Please note that all values here are machine-learned estimates of the indicated method's results, not actual calculations or measurements. Some random noise has been added.

The estimated r2SCAN result for the dopant segregation energy of the Se_Si substitutional defect at the Nb4N5 (relaxed from COD 1539323)/Si(001) interface (remark: an idealized interface) is -1.8 eV.
For a system consisting of S at a site normally held by Si at the Ti5Sn3 (relaxed from COD 1541129)/Si(111) interface (remark: an idealized interface), the estimated r2SCAN solute segregation energy (energy with the dopant at its preferred interface site less that with it in the semiconductor) is about -2.00 eV.
With the estimated r2SCAN functional, the segregation energy (negative when the best interface site is more stable than a site inside the semiconductor) for a substitutional Al atom in the interfacial region of Mg/Si(111) (remark: an idealized interface) works out to -1.4 eV.
Estimated r2SCAN interface segregation energy (lowest-energy interface site minus semiconductor bulk site) for a single Ti interstitial at the junction of La (fcc) and Ge(001) (remark: an idealized interface): -2.83 eV.
